single-layer SnSe/RuAl(110) interface by ML-r²SCAN+rVV10 => unrelaxed work of separation W_sep 2.7 J m⁻²
tetragonal BaLaIr4Sb4 (#123) by ML-r2SCAN meta-GGA => plasma frequency 3.3 eV
PbZrO3/LaY0.5Al0.5O3 on BiScO3(001) by an ML model of a dielectric-dependent hybrid with spin–orbit coupling (remark: this method failed a lab check) => barrier height for electrons going from PbZrO3 to LaAl0.5Y0.5O3 2.5 eV
BaPt3Ga (P4mm) by ML-r2SCAN meta-GGA => electrical resistivity at 300 K 17 uOhm cm
amorphous Ti19.8B11.9Al4.3O64 by ML-r2SCAN meta-GGA (remark: a learned potential made the glass) => ε(0) 15
KSb0.25Nb0.75O3/BiSc0.75Ga0.25O3 on KTaO3(001) by an ML model of a dielectric-dependent hybrid with spin–orbit coupling (remark: this method failed a lab check) => barrier height for holes going from KNb0.75Sb0.25O3 to BiGa0.25Sc0.75O3 -1.0 eV
monoclinic Gd4Sc2Ti6O21 (#8) by ML-HSE06 hybrid DFT => predicted E_gap 4.6 eV
chalcopyrite CuAlTe2(110) with a hexagonal In2Se3(10-10) overlayer by ML-r²SCAN+rVV10 with HSE06 band edges => barrier height for holes going from In2Se3 to CuAlTe2 -1.0 eV
tetragonal VRh2Pt (#123) by ML-r2SCAN meta-GGA => ΔEf -0.5 eV per atom
tetragonal Ru2CuF6 (#139), (1 0 1)-oriented surface by ML-r2SCAN meta-GGA => surface energy 0.4 J m⁻²
orthorhombic Sr2TiO4 (strontium orthotitanate) (#61), (0 1 0)-oriented surface by ML-r2SCAN meta-GGA => ionisation energy 4.2 eV
tetragonal YMg4Al8 (#139), (1 1 0)-oriented surface by ML-r2SCAN meta-GGA => surface energy 0.9 J m⁻²